Machine-learning estimates for known or invented materials (not first-principles results).

crystal & functional & shortest film–substrate distance [Å] \\
\hline
trigonal PtSe$_{2}$(0001)/orthorhombic Ba$_{2}$ZnAs$_{2}$(010) interface & ML-r2SCAN+rVV10 & 3.26 \\
tetragonal AlGaAs$_{2}$(112) [zincblende (110)]/trigonal SiO$_{2}$(01$\bar{1}$1) interface & ML-r2SCAN+rVV10 & 1.68 \\
orthorhombic ScAlO$_{3}$(100)/rhombohedral BaTiO$_{3}$(11$\bar{2}$0) interface & ML-r2SCAN+rVV10 & 1.92 \\
Pm-3m TmMg(110) on Cmce KO(110), fit 3 & ML-r2SCAN+rVV10 & 1.96 \\
monoclinic PbTi$_{3}$O$_{7}$(001)/chalcopyrite CaGeN$_{2}$(100) interface & ML-r2SCAN+rVV10 & 1.79 \\
P-1 Bi4O7(010) on P63mc PbI2(0001) [4H polytype] & ML-r2SCAN+rVV10 & 3.43 \\
Cmcm SrSn(010) on Fm-3m PbS(111) & ML-r2SCAN+rVV10 & 2.87 \\
Fm-3m Pd(110) on Pbca HfO2(011), fit 3 & ML-r2SCAN+rVV10 & 2.04 \\
orthorhombic Sc$_{2}$Se$_{3}$(001)/orthorhombic SiSe$_{2}$(100) interface & ML-r2SCAN+rVV10 & 2.94 \\
cubic YMg(100)/TiSi$_{2}$(021) [Cmcm] interface & ML-r2SCAN+rVV10 & 2.69 \\
cubic TiC(100)/orthorhombic BaPdS$_{2}$(110) interface & ML-r2SCAN+rVV10 & 2.70 \\
tetragonal MgSiAs$_{2}$(101)/hexagonal Si$_{3}$N$_{4}$(10$\bar{1}$0) interface & ML-r2SCAN+rVV10 & 1.97 \\